| formula | symmetry | theory | lattice vibrational free energy at 100 K [meV atom⁻¹] |
|---|---|---|---|
| triclinic sodium indium gallium oxide Na2InGaO4 | P-1 | ML-DFT (r2SCAN) | 57 |
| monoclinic terbium tantalum indium oxide TbTa2InO8 | P2/c | ML-DFT (r2SCAN) | 65 |
| monoclinic LiAgTe2As2 | Cm | ML-r2SCAN+rVV10 | 17 |
| tetragonal ordered Al0.25Sc0.75N | I4/mmm | ML-DFT (r2SCAN) | 74 |
| rhombohedral BaY2As2O7 | R32 | ML-DFT (r2SCAN) | 54 |
| SnTe2 | P-3m1 | ML-r2SCAN+rVV10 | 8 |
| tetragonal strontium bismuth iron sulfide SrBi2FeS5 | I4/mcm | ML-DFT (r2SCAN) | 22 |
| monoclinic La2SiO4 | P2_1/c | ML-DFT (r2SCAN) | 61 |
| tetragonal AlGaH3F3 | P4/nmm | ML-DFT (r2SCAN) | 122 |
| monoclinic Sr4Fe3Co5Ir2 intermetallic | Pm | ML-DFT (r2SCAN) | 22 |
| Mg3Fe2CuSn2S8 | I-42m | ML-DFT (r2SCAN) | 35 |
| monoclinic sodium aluminum sulfide NaAlS2 | C2/c | ML-r2SCAN+rVV10 | 41 |
| rhombohedral Ca5P2S2 | R3c | ML-r2SCAN+rVV10 | 33 |
| cubic W3Pd intermetallic | Pm-3n | ML-DFT (r2SCAN) | 23 |
| trigonal LuSiO3 | P-31m | ML-DFT (r2SCAN) | 79 |
| monoclinic lithium strontium iron fluoride LiSrFeF6 | P2_1/c | ML-r2SCAN+U | 48 |
| tetragonal SrSiN2 | P4/nmm | ML-DFT (r2SCAN) | 80 |
| rhombohedral zinc tin fluoride ZnSnF6 | R-3 | ML-r2SCAN+U | 49 |
| Gd2MgPtO6 | P21/c | ML-DFT (r2SCAN) | 62 |
| rhombohedral K3TlNbO3F3 | R3c | ML-r2SCAN+rVV10 | 38 |
| trigonal magnesium zirconium tungsten oxide MgZrWO6 | P-31c | ML-DFT (r2SCAN) | 69 |
| triclinic BaCu2GeS4 | P1 | ML-DFT (r2SCAN) | 29 |
| orthorhombic Ca3BeCd8Te8Se4 | Cmc2_1 | ML-r2SCAN+rVV10 | 15 |
| orthorhombic erbium nickel germanide ErNiGe2 | Immm | ML-DFT (r2SCAN) | 25 |
| triclinic Y3Mn2NbAuS7 | P1 | ML-r2SCAN+rVV10 | 31 |
| orthorhombic Sr3BiO3Cl3 | Pnma | ML-DFT (r2SCAN) | 33 |
| rhombohedral nickel manganese telluride NiMn3Te6 | R-3 | ML-DFT (r2SCAN) | 13 |
| rhombohedral strontium copper nitride Sr2CuN | R-3m | ML-r2SCAN+rVV10 | 23 |
| rhombohedral scandium rhodium fluoride ScRhF6 | R-3 | ML-r2SCAN+rVV10 | 55 |
| cubic samarium oxide Sm2O3 | Ia-3 | ML-DFT (r2SCAN) | 52 |
| tetragonal HfCr5Ga2 intermetallic | P-4m2 | ML-DFT (r2SCAN) | 28 |
| cubic PrYb intermetallic | Pm-3m | ML-DFT (r2SCAN) | 1 |